Estimates, from a fitted model

Columns: ML-estimated modulus of compression [GPa]; ML-estimated thermal expansion coefficient [10⁻⁶/K]; ML-estimated mean atomic volume [Å³]; ML-estimated T_m [K]
TaAl₀.₉B₀.₁Co₂ = 215, 9, 12.87, 1930
zirconium tantalum boride Zr₀.₁Ta₀.₉B₂ = 316, 6.6, 9.01, 3372
barium yttrium tungsten oxide BaY₂W₂O₁₀ = 115, 8, 13.52, 1885
Na-Ga compound NaGa₂ = 40.5, 28, 20.8, 746
phosphorus(III) fluoride (PF₃) [P6₃/m] = 4.93, 36, 17.41, 177
As₀.₄P₀.₆ [Cmce] = 29.6, 9, 20.5, 916
Ca₅GeP₂O₁₂ = 99, 11, 12.77, 1847
YNb3O9 = 143, 7.6, 12.32, 1832
titanium ruthenium oxide TiRuO₄ = 233, 6.0, 10.54, 1699
europium gold fluoride Eu₀.₉₅Au₀.₀₅F₃ [Pnma] = 74, 16, 12.99, 1311
Cs₃CrC₃N₃O₄ = 24.3, 20, 20.4, 888
O4S3 = 9.6, 32, 18.16, 277
SnZnCoFe = 138, 14, 14.07, 1185
thulium vanadium arsenide Tm₂V₁₂As₇ = 139, 11, 15.15, 1924
Al0.9021Ga0.0279S2 = 29.4, 13, 21.7, 1088
lithium selenide LiSe = 27.5, 26, 19.82, 896